* Sn₂MnPaS₂Br₇ (P3, #143): ML-r²SCAN+rVV10 m_e* along c 20.4 m_0
* Sr3O2Br2 (Pnma): ML-r²SCAN+rVV10 m_e* along c 0.40 m_0
* Nb₂Mg₅As₂Se₁₅ (Fmmm, #69): ML-DFT (r2SCAN) m_e* along c 0.71 m_0
* SrAsF₇ (P2₁/m, #11): ML-DFT (r2SCAN) m_e* along c 0.84 m_0
* YLa₃O₆ (R3̄, #148): ML-r²SCAN+U m_e* along c 0.64 m_0
* TaV2SbPd2O12 (P21/c): ML-DFT (r2SCAN) m_e* along c 1.92 m_0
* V3As2O9 (P4bm): ML-r²SCAN+U m_e* along c 8.5 m_0
* Ca₂BaP₂ (P3̄m1, #164): ML-r²SCAN+rVV10 m_e* along c 0.85 m_0
* TbTlCl₄ (C2/c, #15): ML-r²SCAN+rVV10 m_e* along c 1.43 m_0
* SrBaOS (R3m, #160): ML-r²SCAN+rVV10 m_e* along c 0.61 m_0
* Sn2(SbF4)F3 (Pnma): ML-r²SCAN+rVV10 m_e* along c 1.14 m_0
* PtHgTeO₆ (P312, #149): ML-r²SCAN+U m_e* along c 0.33 m_0
* TlLiNa₂Cl₄ (Cmcm, #63): ML-r²SCAN+rVV10 m_e* along c 1.10 m_0
* MgPdF6 (P-31c): ML-DFT (r2SCAN) m_e* along c 4.9 m_0
* Gd₃CuSiBi₂S₁₀ (P2/c, #13): ML-DFT (r2SCAN) m_e* along c 1.08 m_0
* Ag5Bi2F12 (C2/m): ML-DFT (r2SCAN) m_e* along c 14.2 m_0
* Mo₂AgLaO₈ (P2₁/m, #11): ML-DFT (r2SCAN) m_e* along c 3.2 m_0
* PaBa₂AgS₅ (Immm, #71): ML-r²SCAN+rVV10 m_e* along c 12.9 m_0
* Sn₂Hf₆Ca₉Sb₄O₃₅ (Cmcm, #63): ML-DFT (r2SCAN) m_e* along c 0.50 m_0
* SrAu2F8 (I422): ML-DFT (r2SCAN) m_e* along c 2.17 m_0
* MoScCa₂O₆ (C2/m, #12): ML-r²SCAN+U m_e* along c 0.86 m_0
* Na₂SrSe₂O₈ (P1̄, #2): ML-DFT (r2SCAN) m_e* along c 0.57 m_0
* PbULiO₆ (P3̄1c, #163): ML-DFT (r2SCAN) m_e* along c 3.6 m_0
* Al₂Mg₂O₅ (P4/mmm, #123): ML-DFT (r2SCAN) m_e* along c 0.42 m_0